Throughout this document, values are a machine-learned model's estimates of what the named functional would produce, not calculations or measurements. Some random noise has been added.

The surrogate r2SCAN number for the best-site segregation energy (interface minus semiconductor interior) of one Sc atom in an interstitial position at the boundary between Si(100) and a film of RhSb (remark: an idealized interface) is about -2.0 eV.
Surrogate r2SCAN minimum segregation energy (interface minus semiconductor interior, at the most favourable site) for the B_i defect in the interfacial region of Yb3Si5/Ge(100) (remark: an idealized interface): -1.3 eV.
For one As atom in place of a host Si atom located at the Si(111)/ScPd3 boundary (remark: an idealized interface), the segregation energy expected from surrogate r2SCAN is -0.8 eV.
If you need the interface segregation energy (lowest-energy interface site minus semiconductor bulk site) for the Be-on-Si substitution at the TaB2/Si(100) interface (remark: an idealized interface), surrogate r2SCAN gives about -1.3 eV.
The value we adopt for the surrogate r2SCAN interfacial dopant segregation energy of Al at an interstitial site located at the SiGe(100)/ZrSi2 boundary (remark: an idealized interface) is -2.11 eV.
Our surrogate r2SCAN estimate of the interfacial dopant segregation energy for the ScIr2/SiGe(110) interface with one Zr atom in an interstitial position (remark: an idealized interface) is -2.4 eV.
For Mg on the Si sublattice at the interface that SiGe(100) forms with NiGe (remark: an idealized interface), the surrogate r2SCAN solute segregation energy (energy with the dopant at its preferred interface site less that with it in the semiconductor) is -1.5 eV.
Our surrogate r2SCAN estimate of the solute segregation energy (energy with the dopant at its preferred interface site less that with it in the semiconductor) for the P-on-Si substitution at an interface site in the TaB/Si(110) stack (remark: an idealized interface) is -1.0 eV.
